Estimates, from a fitted model

Table. ML-estimated bulk modulus [GPa].
Pr₅P₂ClO₁₀ = 102
AlCuCl₂ = 28.5
As2BaEu2 (P63/mmc) = 39.9
Si₀.₀₃As₀.₉₇ = 38.5
KZn2CdF7 = 68
Cd₂Ge = 59
ZnS₀.₂₂Se₀.₇₈ = 68
Zn₀.₆₉Fe₀.₃₁Se = 56